Surrogate-model predictions

Compound; Space group; Case; Theory; Remark; Result
wurtzite GaN; -; -1 state of interstitial B; estimated r2SCAN; -; migration barrier 1.77 eV
bixbyite In2O3; -; N replacing an O atom next to a Sc atom occupying an In site; surrogate HSE06; shallow levels aren't counted; thermodynamic +2/+1 level above the valence band 1.68 eV
monoclinic HfO2; P21/c; one Lu atom in place of a host Hf atom paired with a vacancy left by a missing Hf atom at nearest-neighbour distance; surrogate HSE06; -; E_B (neutral) 0.87 eV
hafnon, HfSiO4; -; first-neighbour pair formed by a single Ti atom replacing Hf and In substituting for Si; ML-predicted HSE06; -; stabilization energy of the pair in In_Si(-1) + Ti_Hf(-2) → In_Si–Ti_Hf(-3) -0.44 eV
zinc-blende InP; -; P vacancy next to an extra, interstitial C atom; ML-HSE06; -; fixed-charge binding energy (q = -1) 1.98 eV
monoclinic ZrO2; P21/c; Nb occupying one Zr site with In occupying one Zr site as its nearest neighbour; ML-estimated HSE06; -; binding energy of the pair in charge state 0 0.31 eV
bixbyite Y2O3; -; Fe on Y's site next to Mo on Y's site; ML-predicted HSE06; -; neutral binding energy 1.54 eV
Hf0.5Zr0.5O2 in hafnia's polar orthorhombic form, with Hf and Zr in alternate (001) planes; -; 1NN complex of Fe at a site normally held by Zr with one N atom in an interstitial position; estimated HSE06; shallow levels aren't counted; thermodynamic -4/-5 level above the valence band 5.56 eV